These calculated values have been blurred a little, so none is exact.

For a defect pair of a missing O atom and a missing O atom in ordered Hf₀.₅Zr₀.₅O₂ (Pc, monoclinic, modeled as an ordered alloy), the metastable triple acceptor level (2-/3-) above Ev at the approximate DFT-r2SCAN level of theory is 4.47 eV.
For N on O's site next to a vacancy of O in cubic Y2O3 (Ia-3), approximate DFT-r2SCAN gives the metastable triple donor level (3+/2+) above Ev as 1.2 eV.
As for a defect pair of H at an interstitial site and a Ge atom occupying an Al lattice site in w-aluminium nitride, the metastable double donor level (2+/+) above Ev with approximate DFT-HSE06 comes out at about 3.73 eV.
Next is Ca on Hf's site next to interstitial F in monoclinic HfO2 (P21/c) (remark: Ca_Hf–F_i(-1) can rearrange into a lower defect; the host may rearrange around Ca_Hf–F_i(-1); Ca_Hf–F_i can rearrange into a lower defect), where approximate DFT-HSE06 puts the metastable double acceptor level (-/2-) above Ev at 2.51 eV.
For a defect pair of a N atom occupying an O lattice site and a N atom occupying an O lattice site in o-hafnium(IV) oxide (Pca2₁, orthorhombic), we find the approximate DFT-HSE06 metastable double acceptor level (-/2-) above Ev to be 2.2 eV.
The table lists the approximate PBE0 metastable triple donor level (3+/2+) above Ev for Al on In's site next to C on O's site in bixbyite In2O3 (Ia-3) as about 2.03 eV.
In this work, the metastable triple acceptor level (2-/3-) above Ev for a defect pair of a N atom occupying an O lattice site and a Ge atom occupying a Zr lattice site in monoclinic zirconium(IV) oxide (P2₁/c, monoclinic) at the approximate DFT-HSE06 level is about 4.23 eV.
The approximate DFT-HSE06 metastable transition level (4+/3+) above Ev for C on O's site next to Ca on Hf's site in monoclinic HfO2 (P21/c) (remark: the host may rearrange around C_O–Ca_Hf(+4)) is 2.7 eV.
The approximate DFT-r2SCAN metastable double donor level (2+/+) above Ev for a defect pair of a missing O atom and a F atom occupying an O lattice site in wurtzite beryllium monoxide (P6₃mc, hexagonal) is 2.3 eV.
The metastable donor level (+/0) above Ev obtained with approximate DFT-HSE06 for a defect pair of a C atom occupying an O lattice site and a C atom occupying an O lattice site in low quartz (silicon(IV) oxide) is about 2.1 eV.
The metastable double acceptor level (-/2-) above Ev obtained with approximate DFT-HSE06 for a defect pair of a Sn atom occupying a Hf lattice site and a Sc atom occupying a Hf lattice site in monoclinic hafnium(IV) oxide is 4.99 eV.
With the approximate DFT-HSE06 functional, the metastable double donor level (2+/+) above Ev for a defect pair of a N atom occupying an O lattice site and a C atom occupying an O lattice site in hafnium(IV) oxide (HfO₂) (Pca2₁, orthorhombic) works out to about 2.92 eV.
